ML-r2SCAN+rVV10 with HSE06 band edges predicts that orthorhombic NiSi (111) on a SiC (110) [F4̄3m] substrate (remark: this method failed a lab check) has an electron barrier height of 0.69 eV.